{"compound": "CoZrMoSi glass (atomic ratio Co:Zr:Mo:Si = 58:8:7:27)", "method": "ML-DFT-r2SCAN", "remark": "a learned potential made the glass", "ΔE_form [eV per atom]": -0.22}
{"compound": "ZrCoBP glass (atomic ratio Zr:Co:B:P = 61:20:13:6)", "method": "ML-DFT-r2SCAN", "remark": "a learned potential made the glass", "ΔE_form [eV per atom]": -0.29}
{"compound": "amorphous Ge25Sb35Se21S19", "method": "ML-r²SCAN+rVV10", "remark": "a learned potential made the glass", "ΔE_form [eV per atom]": -0.07}
{"compound": "amorphous Zr₃₀.₇Hf₁.₃Ti₁.₃O₆₆.₇", "method": "ML-r²SCAN+rVV10", "remark": "a learned potential made the glass", "ΔE_form [eV per atom]": -3.66}
{"compound": "amorphous Hf56Mg24Co20 oxide", "method": "ML-r²SCAN+rVV10", "remark": "a learned potential made the glass", "ΔE_form [eV per atom]": -3.28}
{"compound": "amorphous GaGeSe (atomic ratio Ga:Ge:Se = 16:49:35)", "method": "ML-r²SCAN+rVV10", "remark": "a learned potential made the glass", "ΔE_form [eV per atom]": -0.14}
{"compound": "amorphous Te₁₄.₈Si₁₂.₄Ti₃.₈Ba₃.₄O₆₅.₅", "method": "ML-r²SCAN+rVV10", "remark": "a learned potential made the glass", "ΔE_form [eV per atom]": -2.21}
{"compound": "amorphous Ta₁₄.₉Ga₉.₃Ba₆.₆Ge₃.₈O₆₅.₄", "method": "ML-r²SCAN+rVV10", "remark": "a learned potential made the glass", "ΔE_form [eV per atom]": -2.72}
{"compound": "amorphous SiC:H (18 at.% Si, 72 at.% C and 10 at.% H, 2.324 g/cm3)", "method": "ML-r²SCAN+rVV10", "remark": "a learned potential made the glass", "ΔE_form [eV per atom]": 0.45}
{"compound": "amorphous GaNH (atomic ratio Ga:N:H = 71:18:11, 2.180 g/cm3)", "method": "ML-r²SCAN+rVV10", "remark": "a learned potential made the glass", "ΔE_form [eV per atom]": -0.05}
{"compound": "amorphous Mo59P41 oxide", "method": "ML-r²SCAN+rVV10", "remark": "a learned potential made the glass", "ΔE_form [eV per atom]": -2.27}
{"compound": "amorphous HfCoC (atomic ratio Hf:Co:C = 21:16:63)", "method": "ML-DFT-r2SCAN", "remark": "a learned potential made the glass", "ΔE_form [eV per atom]": -0.04}